| Crystal | Space group | System | Functional | Remark | Result |
|---|---|---|---|---|---|
| Au | - | Si at infinite dilution | ML-r2SCAN meta-GGA | - | heat of solution ΔH_sol from the pure element 0.98 eV |
| hexagonal BaAl2O4 | P6322, #182 | - | ML-r2SCAN meta-GGA | without LO-TO splitting | maximum zone-center phonon frequency (no LO-TO splitting) 937 cm⁻¹ |
| VCoRhGa | F-43m | - | ML-r2SCAN meta-GGA | - | plasma frequency ωp 1.38 eV |
| tetragonal Ag2HgSiSe4 | I-42m, #121 | - | ML-r2SCAN meta-GGA | - | electronic dielectric permittivity εel (r2SCAN meta-GGA) 9.0 |
| F-43m InSb(110) deposited on Pnnm PtO2(010) | - | - | ML-r2SCAN+rVV10 | this method failed a lab check | work of separation per unit area 2.15 J/m2 |
| amorphous Ga0.92Y0.08O1.5 | - | - | ML-r2SCAN meta-GGA | a learned potential made the glass | formation energy -2.35 eV per atom |
| Pt(111)–LaOBr(001) interface | - | - | ML-r2SCAN+rVV10 | this method failed a lab check | interface separation energy 0.49 J/m2 |
| BeB8H2O14 | P-1 | - | ML-r2SCAN meta-GGA | - | static εr 4.10 |
| I41/a SrMoO4(001) deposited on P42/mnm MgF2(110) | - | - | ML-r2SCAN+rVV10 | this method failed a lab check | work of separation per unit area 0.76 J/m2 |
| tetragonal PdZn3Al12 (211) surface | P4/mmm, #123 | - | ML-r2SCAN meta-GGA | - | adsorption energy of H2O calculated with the r²SCAN functional -0.56 eV |
| monoclinic Pt2BCr7F24 (011) surface | Pm, #6 | - | ML-r2SCAN+rVV10 | - | surface energy 0.70 J/m2 |
| VO(OH)2 (2L) | - | - | ML-r2SCAN+rVV10 | this method failed a lab check | separation energy per unit area 0.933 J/m2 |
| orthorhombic RbCuUS3 | Cmcm, #63 | - | ML-r2SCAN meta-GGA | - | mean κ_lat at 300 K with no phonon–isotope scattering (r2SCAN phonon BTE) 2.48 W m⁻¹ K⁻¹ |
| tetragonal Al2SbAs (110) surface | I-42d, #122 | from the bulk band edges | ML-r2SCAN+rVV10 | - | VBM depth below vacuum 5.31 eV |
| triclinic CH8N4O4Ti | P-1, #2 | - | ML-r2SCAN+rVV10 | - | effective mass of electrons 12.6 m_0 |
| amorphous Ge38Se47Si15 | - | - | ML-r2SCAN+rVV10 | a learned potential made the glass | Young modulus 31.6 GPa |
| orthorhombic SrTiV2O8 | Cmmm, #65 | neutral v_{O}, O-rich limit | ML-r2SCAN meta-GGA | - | formation energy 2.73 eV |
| P63/mmc Ti2GaC(0001) deposited on F-43m GaN(110), lattice match 2 | - | - | ML-r2SCAN+rVV10 | this method failed a lab check | work of separation per unit area 3.99 J/m2 |
| La in Al at 850 K | - | - | ML-r2SCAN meta-GGA | - | free energy of solute segregation to grain boundaries -1.79 eV |
| orthorhombic LiZn(CO3)(OH) | Pmn21, #31 | B_{O} | ML-HSE06 hybrid DFT | further charges may be stable | (0/-) defect level above the top of the valence band 3.76 eV |
| SrPd2AlGe | P4/nmm | - | ML-r2SCAN meta-GGA | - | E_f -0.77 eV per atom |
| Pm-3m SrTiO3(110)/Pm-3m K3OI(100), lattice match 2 | - | - | ML-r2SCAN+rVV10 with HSE06 band edges | - | band offset VBM(SrTiO3) − VBM(K3OI) -1.81 eV |
| BiSbSe3 | Pnma | - | ML-HSE06 with spin-orbit coupling where it matters, averaged at 300 K, over all directions | - | average effective mass of holes with the HSE06 hybrid functional 0.93 m_0 |
| hexagonal Ta2Sc3Ge | P63/mmc, #194 | - | ML-r2SCAN meta-GGA | - | plasma frequency ωp 2.61 eV |
| Li2O | P-3 | (10-10) surface | ML-r2SCAN meta-GGA | - | VBM depth below vacuum 3.73 eV |
| tetragonal Ga2WNa9 | P4/mmm, #123 | - | ML-r2SCAN meta-GGA | - | plasma frequency ωp 3.15 eV |
| Fm-3m K2Se(110)/Pnma GeSe(001), lattice match 2 | - | - | ML-r2SCAN+rVV10 with HSE06 band edges | - | band offset VBM(K2Se) − VBM(GeSe) -1.16 eV |
| Ag2Ir5AlB2 | I4/mmm | - | ML-r2SCAN meta-GGA | - | bulk elastic modulus 233 GPa |
| R-3m B6P(10-11)/Cmcm SnSe(010), lattice match 2 | - | - | ML-r2SCAN+rVV10 with HSE06 band edges | - | band offset VBM(B6P) − VBM(SnSe) -1.42 eV |
| β-Al0.5In0.25Ga1.25O3/β-Al1.5Ga0.5O3 on β-Ga2O3(−201) | - | - | an ML model of a dielectric-dependent hybrid + spin-orbit coupling | this method failed a lab check | band offset CBM(β-Al1.5Ga0.5O3) − CBM(β-Al0.5In0.25Ga1.25O3) 0.92 eV |
| tetragonal MgAgGa14 | P4/mmm, #123 | - | ML-r2SCAN meta-GGA | - | bulk elastic modulus 60 GPa |
| V2Au | Fmmm | - | ML-r2SCAN meta-GGA | - | plasma frequency ωp 3.63 eV |